Estimated by a model fitted to DFT

| Formula | Space group | Case | Functional | Remark | Result |
|---|---|---|---|---|---|
| rock-salt MgO | - | nearest-neighbor pair of a V_Mg vacancy and substitutional F on the O sublattice | estimated HSE06 | shallow levels aren't counted | 0/-1 thermodynamic level (from VBM) 0.72 eV |
| wurtzite GaN | - | first-neighbour pair formed by one Si atom in place of a host N atom and the C-on-Ga substitution | ML-estimated HSE06 | shallow levels aren't counted | ε(+1/0) above the valence band maximum 1.17 eV |
| β-Si3N4 | P63/m | nearest-neighbour configuration of substitutional C on the Si site and a single S atom replacing N | ML-HSE06 | - | binding energy (positive if they attract) (C_Si(-2) + S_N(+1) → C_Si–S_N(-1)) 3.85 eV |
| InGaZnO4 | P2/m | migration of interstitial titanium, ordered crystalline, charge +2 | surrogate r2SCAN | - | migration enthalpy 1.21 eV |
| monoclinic ZrO2 | P21/c | complex of one P atom in place of a host Zr atom and a single Y atom replacing Zr at nearest-neighbour separation | ML-estimated HSE06 | - | binding energy of the pair in charge state -2 0.08 eV |
| TaC | Fm-3m | vacancy-mediated phosphorus diffusion, rock-salt, on C's site, paired with a vacancy of C | ML-r2SCAN | - | migration barrier 3.64 eV |
| cubic AlAs | - | Sb on Al's site next to Zr on Al's site | ML-estimated HSE06 | shallow levels aren't counted | (+1/0) level measured from the valence band maximum 1.7 eV |
| bixbyite In2O3 | - | Sc on In's site next to Ti on In's site | ML-estimated HSE06 | - | binding energy (attraction positive) for Sc_In(+1) + Ti_In(+1) → Sc_In–Ti_In(+2) -0.11 eV |
| θ-Al2O3 | - | F_O-Y_Al pair | ML-estimated HSE06 | - | equilibrium binding energy at the valence band's top 0.12 eV |
| 4H-SiC | - | P on Si's site next to interstitial Cr | ML-estimated HSE06 | - | binding energy of the complex formed via P_Si(+1) + Cr_i(0) → P_Si–Cr_i(+1) 0.42 eV |
| La2O3 | - | Ta on La moving with a neighbouring V_La with charge -2, hexagonal | estimated r2SCAN | - | migration barrier 2.06 eV |
| ZnSe | - | Pd_i carrying total charge +2, zinc-blende | ML-predicted HSE06 | - | migration enthalpy 0.57 eV |
| hafnon, HfSiO4 | - | complex of a Sn_Hf substitution and a vacancy on the O site | ML-predicted HSE06 | shallow levels aren't counted | transition level above valence band (0/-1) 5.21 eV |
| InP | - | Ga interstitial in the -1 charge state, zinc-blende | ML-HSE06 | - | kinetic barrier to long-range diffusion 1.02 eV |
| TaN | P-6m2 | Ni migration by the vacancy mechanism, WC-type, on N's site, paired with a vacancy of N | ML-estimated r2SCAN | - | kinetic barrier to long-range diffusion 4.77 eV |
| diamond (C) | - | one Cr atom in place of a host C atom directly beside an interstitial Ni atom | estimated HSE06 | - | binding energy (Fermi level at the valence band's top) -0.41 eV |